Machine-learning estimates, not calculations

formula, space group, case, method, result
monoclinic Ga2O3, -, Mn_Ga-Y_Ga pair, surrogate HSE06, binding energy for E_F pinned at mid-gap 0.14 eV
4H-SiC, -, complex of the Na-on-C substitution and the Si monovacancy at nearest-neighbour separation, estimated HSE06, binding energy of the complex formed via Na_C(+1) + v_Si(0) → Na_C–v_Si(+1) 5.49 eV
Si-I, -, nearest-neighbour configuration of an extra Cr atom between lattice sites and As at a site normally held by Si, ML-estimated HSE06, pair binding energy (As_Si(+1) + Cr_i(+1) → As_Si–Cr_i(+2)) -0.41 eV
wurtzite GaN, P63mc, Mo atom occupying a Ga site next to Te substituting for N, surrogate HSE06, binding energy of the complex formed via Mo_Ga(+3) + Te_N(+1) → Mo_Ga–Te_N(+4) -1.38 eV
monoclinic HfO2, P21/c, Nb_Hf-P_O pair, surrogate HSE06, binding energy (attraction positive) for Nb_Hf(-1) + P_O(-1) → Nb_Hf–P_O(-2) 0.24 eV
monoclinic ZrO2, P21/c, complex of Li in place of one Zr atom and a Cu_i interstitial, ML-HSE06, binding energy with pair and constituents neutral 6.56 eV